Estimated by a model fitted to DFT

At the ML-predicted r2SCAN+rVV10 level, R3c BiAlO3(11-20) on F-43m GaSb(110) shows an ideal work of separation of 0.97 J m-2.